# Learned estimates of DFT results for known or invented materials

We ran ML-r²SCAN+U and HSE06 on Sr2MnCr2O7 (P-421m, no. 113) and found that its maximum piezoelectric energy-harvesting figure of merit (FOM) is 0.5 GPa.

When MgZnGeSe4 (P4122) is calculated with ML-r2SCAN meta-GGA, the maximum piezoelectric energy-harvesting figure of merit (FOM) is 0.0 GPa.

We ran ML-r2SCAN meta-GGA on AgHg2AlS4 (Pmn21) and found that its maximum piezoelectric energy-harvesting figure of merit (FOM) is 3.9 GPa.

We ran ML-r2SCAN meta-GGA on Nb3Sb(NpO4)6 (I222) and found that its maximum piezoelectric energy-harvesting figure of merit (FOM) is 1.7 GPa.

We ran ML-r2SCAN meta-GGA on Ba3ZnHfWO9 (P63mc, no. 186) and found that its maximum piezoelectric energy-harvesting figure of merit (FOM) is 0.6 GPa.

We ran ML-r2SCAN meta-GGA on NaBaTaH6 (F-43m, no. 216) and found that its maximum piezoelectric energy-harvesting figure of merit (FOM) is 2.1 GPa.

When ordered ZnSe0.5S0.5 (Cm, no. 8) is calculated with ML-r2SCAN meta-GGA, the maximum piezoelectric energy-harvesting figure of merit (FOM) is 0.0 GPa.

We ran ML-r2SCAN meta-GGA on K5Al4Si4O16F (I-4, no. 82) and found that its maximum piezoelectric energy-harvesting figure of merit (FOM) is 0.4 GPa.